{"compound": "K2V2Zn4Au2O13", "space_group": "P-3m1", "method": "ML-r2SCAN", "formation energy [eV/atom]": -1.67}
{"compound": "YMo2SiC", "space_group": "Cmcm", "system": "paired Y-on-Si and Si-on-Y antisites, charge: 0", "method": "ML-r2SCAN", "energy to exchange two nearby atoms [eV]": 4.51}
{"compound": "Ba2SiSe4", "space_group": "P21/m", "system": "Ga on Si's site, in the growth that favours it most", "method": "ML-r²SCAN+rVV10 with HSE06 band edges", "remark": "further charges may be stable", "formation energy with Fermi level in mid gap [eV]": -0.42}
{"compound": "CdSiAsN", "space_group": "Cc", "system": "(221) surface", "method": "ML-r2SCAN", "surface energy [J/m2]": 0.90}